Approximate values from a learned model (not first-principles results)

K2Sr3I8 in C2/m
functional: ML-r2SCAN+rVV10
mass per unit volume: 3.58 g/cm3

Sc2SnSe4 in Fd-3m
functional: ML-r2SCAN+rVV10 and r2SCAN
polaron binding energy E_pol (electron): 18 meV

Hf2In2CuPd in C2
functional: ML-r2SCAN
reflectance at 633 nm: 52.1 %

InTeSe in P2_1/c
functional: ML-HSE06
refractive index: 3.36